Estimated by a model fitted to DFT

surrogate HSE06 run on 4H-SiC, substitutional Cl impurity at the C site paired with a substitutional Sc impurity at the Si site (remark: shallow levels aren't counted) finished: transition level below conduction band (+2/+1) = 0.84 eV
ML-HSE06 run on HfZrO4 (Pc), vacancy of Hf next to interstitial O, an ordered alloy finished: binding energy (positive if they attract) (Fermi level at the host's own trapped hole's level) = 2.41 eV
ML-HSE06 run on baddeleyite (ZrO2), substitutional Lu impurity at the Zr site paired with C in an interstitial position finished: binding energy (positive if they attract) (Fermi level at the conduction band's bottom) = -0.23 eV
ML-r2SCAN run on polar orthorhombic HfO2, vanadium hopping between interstitial positions, charge state +1 finished: migration barrier = 2.34 eV
ML-estimated HSE06 run on alpha-Al2O3, substitutional W impurity at the Al site paired with a substitutional Y impurity at the Al site (remark: shallow levels aren't counted) finished: transition level above valence band (+3/+2) = 2.5 eV
estimated HSE06 run on InP, substitutional F impurity at the P site paired with a substitutional Zr impurity at the In site finished: binding energy (positive if they attract) (F_P(+2) + Zr_In(+1) → F_P–Zr_In(+3)) = -0.43 eV
surrogate r2SCAN run on bulk 2H-WS2, Zr hopping between interstitial positions, charge state 0 finished: migration barrier = 1.51 eV
surrogate HSE06 run on Si, substitutional O impurity paired with K in an interstitial position finished: binding energy (positive if they attract) (O_Si(-1) + K_i(+1) → O_Si–K_i(0)) = 1.47 eV
surrogate HSE06 run on GaN, substitutional Mn impurity at the Ga site paired with a substitutional Mn impurity at the Ga site finished: binding energy (positive if they attract) (Mn_Ga(0) + Mn_Ga(+1) → Mn_Ga–Mn_Ga(+1)) = 0.55 eV
ML-estimated r2SCAN run on α-quartz SiO2, H hopping between interstitial positions, charge state -1 finished: migration barrier = 0.73 eV
ML-estimated r2SCAN run on In2O3 (Ia-3), P migration by the interstitial mechanism, bixbyite, charge +1 finished: migration barrier = 1.68 eV
ML-r2SCAN run on Ga2O3 (C2/m), Cr migration by the interstitial mechanism, β-phase, charge +2 finished: migration barrier = 0.66 eV